ScTiSn (space group P4/nmm) by ML-DFT-r2SCAN → phonon-limited resistivity at 300 K 53 μΩ cm
Ag with K in solid solution (500 K) by ML-DFT-r2SCAN → free energy of segregation to grain boundaries -0.86 eV
CdGa$_2$Se$_2$S$_2$ (space group R-3m) by ML-r2SCAN+rVV10 → hole mass 1.76 m_e
Mg2GeO4 (space group Pnma), F on O's site by ML-DFT-HSE06 (remark: further charges may be stable) → transition level above valence band (+1/0) 4.31 eV
Ti-terminated Ti$_5$Si$_3$(0001) (Mn5Si3 type)/AgMg(110) interface by ML-r2SCAN+rVV10 (remark: this method failed a lab check) → work of separation 2.19 J/m²
AuGaCr4S8 (space group F-43m) by ML-DFT-HSE06 → predicted band gap 1.39 eV
Te$_{58}$S$_{30}$Sb$_{12}$ glass by ML-r2SCAN+rVV10 (remark: a learned potential made the glass) → density 5.01 g/cm³
S$_{59}$Ga$_{41}$ glass by an ML model of a learned potential → density 3.35 g/cm³
cubic GaSb(111)A/trigonal MgI$_2$(0001) interface by ML-r2SCAN+rVV10 (remark: this method failed a lab check) → work of separation 0.23 J/m²
bilayer In2As4S3Cl2 by ML-r2SCAN+rVV10 (remark: this method failed a lab check) → work of separation 0.278 J/m²
Na3InP2 (space group Ibam), (010) surface, from the bulk band edges by ML-DFT-r2SCAN → ionization energy 3.08 eV
Nb$_2$O$_5$(110) (B-type pentoxide type)/Ta(110) interface by ML-r2SCAN+rVV10 with HSE06 band edges → electron barrier 0.22 eV
cubic PbS (100)/tetragonal Cu2ZnGeS4 (110) heterojunction by ML-r2SCAN+rVV10 with HSE06 band edges → valence offset (film less substrate) 0.71 eV
InSe(0001) [P6$_3$/mmc]/rhombohedral RbLaO$_2$(10-14) interface by ML-r2SCAN+rVV10 (remark: this method failed a lab check) → work of separation 0.29 J/m²
Fr$_2$CdGeTe$_4$ (space group I-42m) by ML-r2SCAN+rVV10 → mean lattice thermal conductivity with one isotope of each element at 300 K by the Boltzmann equation in r2SCAN 0.72 W/(m K)
Cr (space group Im-3m), dilute Mg impurity by ML-DFT-r2SCAN → heat of solution from its element 1.29 eV